Estimates for ideal, clean interfaces

ML-predicted r²SCAN+rVV10 predicts that I41/amd WB (112) on Cmcm BaPd (010) has a work of separation of 1.81 J/m². ML-predicted r²SCAN+rVV10 predicts that P-3m1 PtTe2 (0001) on Pm-3m YAg (100) has a work of separation of 2.29 J/m². ML-predicted r²SCAN+rVV10 predicts that Fm-3m HoS (100) on Fm-3m MgO (100) (remark: this method failed a lab check: work of separation) has a work of separation of 0.6 J/m². ML-predicted r²SCAN+rVV10 gives Fm-3m Mg2Sn (111) on P63/mmc WS2 (0001) a work of separation of 0.5 J/m².